These calculated values have been blurred a little, so none is exact

{"formula": "diamond-cubic Ge", "sg": "Fd-3m", "case": "complex of a vacancy on the germanium site and interstitial fluorine", "xc": "approximate HSE06", "complex binding energy, v_Ge(-2) + F_i(-1) → v_Ge–F_i(-3) [eV]": 0.74}
{"formula": "HfZrO4", "sg": "Pc", "case": "complex of Ga on the Hf site and a H atom at an interstitial site, an ordered alloy", "xc": "approximate HSE06", "energy gain upon Ga_Hf(0) + H_i(+1) → Ga_Hf–H_i(+1) [eV]": 0.04}
{"formula": "tetragonal SrTiO3", "sg": "I4/mcm", "case": "vacant Ti site paired with the H interstitial at nearest-neighbour distance", "xc": "approximate HSE06", "remark": "sensitive to the host's soft mode; the perfect host can distort, which the reference lacks; v_Ti can rearrange into a lower defect", "binding energy of the pair in charge state -3 [eV]": 1.5}
{"formula": "cubic In2O3", "case": "C_O-Zr_In complex", "xc": "approximate HSE06", "remark": "the host may rearrange around C_O–Zr_In(+5); C_O–Zr_In(+5) may not be converged; the host may rearrange around C_O(+4)", "binding energy (positive if they attract) (C_O(+4) + Zr_In(+1) → C_O–Zr_In(+5)) [eV]": -1.97}
{"formula": "baddeleyite-type HfO2", "case": "nearest-neighbour pair of one Al atom in place of a host Hf atom and In on the Hf sublattice", "xc": "approximate HSE06", "remark": "the host may rearrange around Al_Hf–In_Hf(+1); a lower state of Al_Hf–In_Hf(+1) may be missing; the host may rearrange around Al_Hf(+1)", "energy released by the reaction Al_Hf(+1) + In_Hf(0) → Al_Hf–In_Hf(+1) [eV]": 1.75}
{"formula": "β-Ga2O3", "sg": "C2/m", "case": "Zn replacing a Ga atom paired with Zn replacing a Ga atom", "xc": "approximate HSE06", "binding energy of the pair in charge state -1 [eV]": 0.82}
{"formula": "3C-SiC", "case": "nearest-neighbor pair of substitutional B on the Si sublattice and B replacing a C atom", "xc": "approximate HSE06", "energy lowering upon pairing, B_C(0) + B_Si(0) → B_C–B_Si(0) [eV]": 2.01}
{"formula": "wurtzite GaN", "sg": "P63mc", "case": "As substituting for N next to B substituting for Ga", "xc": "approximate HSE06", "remark": "As_N–B_Ga(+4) may not be converged", "binding energy evaluated at the valence band's top [eV]": 2.21}
{"formula": "litharge-type SnO", "case": "H interstitial and a vacant Sn site side by side", "xc": "approximate HSE06", "energy released by the reaction v_Sn(-2) + H_i(+1) → v_Sn–H_i(-1) [eV]": 1.05}
{"formula": "Si-I", "case": "Ga_Si-Cr_i complex", "xc": "approximate HSE06", "pair binding energy for a Fermi level at the conduction band's bottom [eV]": 0.67}
{"formula": "cubic ZnSe", "case": "Al_Zn-Cl_Se pair", "xc": "approximate HSE06", "binding energy (positive if they attract) (Fermi level at the valence band's top) [eV]": -0.61}
{"formula": "monoclinic ZrO2", "sg": "P21/c", "case": "single N atom replacing O in the first coordination shell of a single Cl atom replacing O", "xc": "approximate HSE06", "binding energy, neutral complex from neutral partners [eV]": 3.4}
{"formula": "wurtzite ZnO", "case": "Na on Zn's site next to interstitial H", "xc": "approximate HSE06", "remark": "a level of Na_Zn may be missing", "binding energy evaluated at mid-gap [eV]": 1.08}
{"formula": "ZrSiO4", "sg": "I41/amd", "case": "vacancy of O next to interstitial H", "xc": "approximate HSE06", "remark": "the atom fills the vacancy", "pair binding energy (v_O(0) + H_i(+1) → v_O–H_i(+1)) [eV]": 1.76}
{"formula": "alpha-quartz GeO2", "sg": "P3121", "case": "hafnium in place of one germanium atom paired with a missing germanium atom", "xc": "approximate HSE06", "remark": "Hf_Ge–v_Ge(-4) may not be converged; v_Ge(-4) may not be converged; v_Ge can rearrange into a lower defect", "energy lowering upon pairing, Hf_Ge(0) + v_Ge(-4) → Hf_Ge–v_Ge(-4) [eV]": 1.58}
{"formula": "hexagonal BN", "case": "nearest-neighbor pair of an extra, interstitial H atom and B in place of one N atom", "xc": "approximate HSE06", "binding energy (Fermi level at mid-gap) [eV]": 2.2}